Estimates, from a fitted model

For each compound: ML-estimated volume per atom [Å³]; ML-estimated heat of formation [eV per atom]; ML-estimated highest phonon frequency [THz]; ML-estimated Debye temperature Θ_D [kelvin]
IrNd₂O₆Y, 13.42 -3.05 20.2 380
tetragonal BF₆Tl (P4₁2₁2), 13.80 -2.47 29.6 190
Cl₆Ir₂Se₉, 25.9 -0.40 10.1 150
HfHgS₃, 22.6 -1.13 11.0 190
BaMnF6 (R-3m), 13.69 -3.25 18.2 290
AlCsF₆Fe, 14.89 -3.28 19.4 340
EuKP, 31.2 -0.99 6.25 220
AuCl₃H₃N, 16.79 -0.33 72.7 150
Fe₄K₂O₇, 13.57 -1.79 22.2 420
C₆Cr₃F₁₇Mg₇N₁₁, 13.01 -1.93 53.4 440
AsK₂MoO₈Sm, 16.48 -2.40 28.7 310
Ba₀.₀₆Sr₁.₉₄Fe₂H₂OF₁₀, 12.26 -2.87 42.7 350
TiTe3P, 26.9 -0.50 13.1 200
As₂K₃NdSe₈, 30.5 -0.95 9.55 160
triclinic C₂GdH₇O₈Se (P1̄), 10.09 -1.43 96.2 320
AgLaO₂, 19.25 -2.40 17.2 250
Ca₃O₉Tm₄, 14.16 -3.68 20.3 420
As₇H₂₇Li₂N₉, 11.70 -0.16 80.4 270
CdNd₂Se₄, 28.6 -1.71 6.20 200
Fe₃O₁₁P₃Rb, 12.75 -2.25 34.5 460
C₂Cl₆O₇Zn, 19.71 -0.51 50.4 200
ErBi3 (Pm-3m), 29.1 -0.46 3.31 120
InK₇O₁₀V₂, 17.57 -2.23 25.6 300
Ce3Co2Sn7, 23.7 -0.61 6.83 230
Hg₃MnO₃Rb, 20.8 -1.04 19.3 160
BaMgB2O5, 12.34 -3.02 42.5 370
Ag₁₂Ba₇Ta₁₂, 24.1 0.12 5.88 170
O₄RbSrV, 16.80 -2.79 26.9 320
orthorhombic Al₂FH₈O₁₂P₂Rb (Pba2), 10.18 -2.11 92.2 470
Co₃MoO₁₂Yb₄, 11.56 -2.67 21.7 410
F₇Li₃Zn, 10.50 -2.51 16.7 400
Co₄Cu₃GdO₁₂, 9.38 -1.39 19.1 560